Machine-learning estimates, not calculations

Crystal, Theory, Remark, Work of separation [J/m²]
Pm-3m Sr3BiN(110) on Pnma Sr3SiO(100), ML-r2SCAN+rVV10, -, 1.66
P6/mmm TiB2(0001) on R-3c Ga2O3(0001), ML-r2SCAN+rVV10, this method failed a lab check: work of separation, 3.62